Machine-learning estimates (not simulated directly)

ML-DFT (r2SCAN) run on Sr₁₆RuSi₇O₃₂ (010) in P1, #1 finished: surface energy = 0.9 J/m²
ML-DFT (r2SCAN) run on BaAl4Hf5Mn10 in P3m1, (11-20) surface finished: surface energy = 1.6 J/m²
ML-DFT (r2SCAN) run on NaPd₃C (101̄0) in P6₃/mmc, #194 finished: surface energy = 1.0 J/m²
ML-DFT (r2SCAN) run on Ca₃Ga₄O₉ (221) in Cmm2, #35 finished: surface energy = 1.2 J/m²